| Compound | Symmetry | System | Method | Electron effective mass m* [m_e] |
|---|---|---|---|---|
| monoclinic C$_{21}$H$_{15}$FO$_2$S | P2$_1$, No. 4 | - | ML-r²SCAN+rVV10 | 7 |
| hexagonal AlBa$_3$Na$_3$P$_4$ | P6$_3$mc, No. 186 | - | ML-r²SCAN+rVV10 | 0.5 |
| rhombohedral FeCd$_3$BiO$_6$ | R3m, No. 160 | - | ML-DFT (r2SCAN) | 0.6 |
| trigonal strontium metaniobate (SrNb$_2$O$_6$) | P$\bar{3}$, No. 147 | - | ML-r²SCAN+rVV10 | 5 |
| monoclinic Ga$_2$TlSc$_4$KTe$_9$ | P2, No. 3 | - | ML-r²SCAN+rVV10 | 0.6 |
| hexagonal Mg$_3$BSb$_3$ | P6$_3$/m, No. 176 | - | ML-r²SCAN+rVV10 | 0.4 |
| rhombohedral Al$_2$RbCsBr$_8$ | R$\bar{3}$, No. 148 | - | ML-r²SCAN+rVV10 | 0.4 |
| orthorhombic GeOF$_2$ | Pnna, No. 52 | - | ML-r²SCAN+rVV10 | 0.6 |
| monoclinic BiAgRbBr$_6$ | C2, No. 5 | - | ML-r²SCAN+rVV10 | 13 |
| CuMgCdInTe4 | I-4 | - | ML-r²SCAN+rVV10 | 0.12 |
| orthorhombic SnAg$_2$RaS$_4$ | I222, No. 23 | - | ML-DFT (r2SCAN) | 0.3 |
| orthorhombic C$_{13}$H$_{15}$N$_3$S | P2$_1$2$_1$2$_1$, No. 19 | - | ML-r²SCAN+rVV10 | 6 |
| monoclinic Nb$_2$MoH$_{30}$C$_{30}$ | C2, No. 5 | - | ML-r²SCAN+rVV10 | 12 |
| rhombohedral Sr$_2$Mn$_2$PbO$_8$ | R$\bar{3}$, No. 148 | - | ML-r²SCAN+U | 1.8 |
| triclinic Si$_2$H$_{12}$Cl$_2$N$_8$O$_{10}$Sr | P$\bar{1}$, No. 2 | - | ML-r²SCAN+rVV10 | 10 |
| monoclinic C$_6$H$_{15}$VO$_4$ | C2, No. 5 | - | ML-r²SCAN+rVV10 | 27 |
| monoclinic Nb$_6$PbK$_2$Cl$_{18}$ | C2/m, No. 12 | - | ML-r²SCAN+rVV10 | 16 |
| monoclinic Sb$_8$Hf$_4$O$_{21}$ | C2, No. 5 | - | ML-DFT (r2SCAN) | 1.8 |
| tetragonal Ce$_2$SrSe$_2$F$_4$ | I4/mmm, No. 139 | - | ML-DFT (r2SCAN) | 0.9 |
| orthorhombic Ta$_3$O$_7$F | Cmm2, No. 35 | - | ML-DFT (r2SCAN) | 0.7 |
| orthorhombic SnMg$_4$As$_4$ | Cmcm, No. 63 | - | ML-r²SCAN+rVV10 | 0.23 |
| Ca8BiMo15O32 | C2/m | - | ML-r²SCAN+U | 2.6 |
| rhombohedral barium hexafluoroiridate(IV) (BaIrF$_6$) | R$\bar{3}$, No. 148 | - | ML-DFT (r2SCAN) | 22 |
| monoclinic Mg$_4$CaBaAs$_4$ | C2/m, No. 12 | - | ML-r²SCAN+rVV10 | 0.4 |
| trigonal Mg$_2$Ba$_3$As$_4$S$_5$ | P$\bar{3}$m1, No. 164 | - | ML-r²SCAN+rVV10 | 0.4 |
| triclinic W$_5$Li$_7$O$_{16}$ | P1, No. 1 | - | ML-r²SCAN+U | 5 |
| trigonal In$_2$Cd$_2$S$_5$ | P$\bar{3}$m1, No. 164 | - | ML-r²SCAN+rVV10 | 0.17 |
| K2NaAsO4 | P21/m | - | ML-DFT (r2SCAN) | 0.5 |
| cubic Hf$_2$Pr$_2$O$_7$ | Fd$\bar{3}$m, No. 227 | - | ML-DFT (r2SCAN) | 0.9 |
| triclinic CrBaP$_2$O$_7$ | P$\bar{1}$, No. 2 | - | ML-r²SCAN+U | 14 |
| orthorhombic TlSeH | Cmcm, No. 63 | - | ML-DFT (r2SCAN) | 0.22 |
| orthorhombic ZnCo$_2$O$_3$ | Cmc2$_1$, No. 36 | carriers: electrons | ML-HSE06 with spin-orbit coupling where it matters, over all directions | 0.3 |